Properties predicted by machine learning for possibly hypothetical materials (not simulated directly).

amorphous Zr70Zn30 oxide by ML-r2SCAN+rVV10 (remark: a learned potential made the glass) => density 5.55 g/cm³
amorphous Si70Al30 oxynitride with 26% N by ML-DFT (r2SCAN) (remark: a learned potential made the glass) => formation energy -2.40 eV/atom